compound	space group	system	theory	remark	result
(NLi4)4(UO2)2(C2O4)3(RuCN)2·2H2O	P-1	-	ML-r²SCAN+rVV10	-	estimated band gap 1.5 eV
HoZnP14	P4212	-	ML-HSE	4f levels left out	estimated band gap 0.1 eV
melt-quenched amorphous TaAsTe (atomic ratio Ta:As:Te = 6:37:57)	-	-	ML-r²SCAN+rVV10	a learned potential made the glass	density 5.5 g/cm³
amorphous Ta92Ca8 oxide	-	-	ML-r²SCAN	a learned potential made the glass	static dielectric constant 19
In0.3125Ga0.6875As0.375Sb0.625/InP0.75As0.25 grown on Al0.75Ga0.25As0.1875Sb0.8125(001)	-	-	ML-HSE06 with spin–orbit coupling	this method failed a lab check	hole barrier from the first layer into the second 0.7 eV
(10-10) CuLiMgSe2 surface	P3m1	from the bulk band edges	ML-r²SCAN+rVV10	-	ionization energy 4.2 eV
nickel containing dissolved bromine at 600 kelvin	-	-	ML-r²SCAN	-	free energy of segregation to grain boundaries -1.3 eV
Bi2Te2S bilayer	-	-	ML-r²SCAN+rVV10	this method failed a lab check	work of separation 0.29 J/m²
Mn4CoRu	Cmmm	(131) surface	ML-r²SCAN	-	surface energy 2.1 J/m2
Cu2Ga2Sc3	Immm	-	ML-r²SCAN	-	plasma frequency 3.6 eV
HgMgO6Si2	C2/c	-	ML-r²SCAN	-	hole mass 3 m_e
crystalline NbTi/a-HfO2	-	-	ML-r²SCAN	a learned potential made the glass	unrelaxed work of separation 3.8 J/m²
amorphous Sn63Nb26Y11 oxide	-	-	ML-r²SCAN+rVV10	a learned potential made the glass	formation energy -2.3 eV/atom
GeO2	P3121	Mo on O's site, in the growth that favours it most	ML-r²SCAN with HSE06 band edges	further charges may be stable	formation energy with Fermi level in mid gap 3.6 eV
melt-quenched amorphous Ti–La–Si–O (26 at.% Ti, 5.5 at.% La, 2.7 at.% Si and 65.8 at.% O)	-	-	ML-r²SCAN	a learned potential made the glass	static dielectric constant 26
a-BeO/InP	-	-	ML-r²SCAN with hybrid band edges	a learned potential made the glass; this method failed a lab check	electron barrier 4.1 eV
(01-11) CaPd2Zn2 surface	P-3m1	-	ML-RPBE	-	adsorption energy of H by RPBE -0.1 eV
ScTl4HCO6	Pnma	-	ML-r²SCAN	-	static permittivity 24
CoNaO4Pa	Imma	-	ML-r²SCAN+U and HSE06	-	electronic permittivity 3.6
As8Cu3In9Sb8Te6	P-1	-	ML-r²SCAN and r²SCAN+rVV10	-	static permittivity 21
melt-quenched amorphous Zr–Ti–La–O (26 at.% Zr, 5.1 at.% Ti, 2.7 at.% La and 66.2 at.% O)	-	-	ML-r²SCAN	a learned potential made the glass	static dielectric constant 25
Nd2TeSeF2	P4/nmm	at 300 K	ML-r²SCAN+rVV10	-	isotopically pure lattice thermal conductivity 4 W/(m K)
Fm-3m Pt(100) on Fd-3m C(110), fit 3	-	-	ML-r²SCAN+rVV10 with HSE06 band edges	this method failed a lab check	electron barrier 4.1 eV
Li2KMnO4	Imm2	-	ML-r²SCAN+U	-	hole mass 6 m_e